Predictions of a model fitted to DFT (not first-principles results):

According to ML-r2SCAN meta-GGA, a neutral vacant tungsten site in Ag2W (Immm, No. 71) (W-rich limit) has a ΔE_f of 1.9 eV.

According to ML-r2SCAN meta-GGA, Al7In6 (R-3m, No. 166) has a shear modulus of elasticity of 11 GPa.